Neither calculated nor measured, every value below is a machine-learned model's estimate of what the named method would find. Some random noise has been added.

The ML-estimated DFT-HSE06 result for the binding energy (positive if they attract) (between neutral defects) of a complex of a Fe substitutional on Hf and an O vacancy (FeHf–VO) in monoclinic hafnium oxide (P21/c) is about 4.3 eV.
With exchange and correlation described by ML-estimated DFT-HSE06, the pair binding energy for neutral defects (energy released on pairing) for a Sb-for-O substitution adjacent to Mn in an interstitial position (Sb(O)–Mn(i)) in sinoite (Si2N2O) is about 4.10 eV.
The ML-estimated DFT-HSE06 functional places the binding energy Eb (neutral pair from neutral constituents, positive if bound) for the Ni–Ge complex (Ni_{i}–Ge_{Si}) in sinoite (Si2N2O) at 0.8 eV.
Entry for the vacancy–rhenium complex (v_O–Re_Cu) in cuprite (Cu₂O): ML-estimated DFT-HSE06 binding energy for neutral defects (energy released on pairing) = 0.9 eV.
Within ML-estimated DFT-HSE06, the E_bind (neutral defects, positive = bound) for the (Fe_i + Sc_i) complex in m-HfO2 comes to 0.25 eV.
The ML-estimated DFT-HSE06 E_bind for neutral defects (positive means attraction) for the Cl-Si pair (ClO–SiO) in monoclinic ZrO2 (P2_1/c) is 1.7 eV.
What does ML-estimated DFT-HSE06 give for the pair binding energy for neutral pair from neutral constituents (energy cost of separating the pair) of a selenium substitutional on nitrogen adjacent to manganese at an interstitial site (Se_{N}–Mn_{i}) in hexagonal BN? 0.6 eV.
Based on ML-estimated DFT-HSE06, the binding energy (positive = bound) for neutral pair from neutral constituents for a C–C defect pair (C(Mo)–C(i)) in 2H-MoS2 is estimated at 3.28 eV.
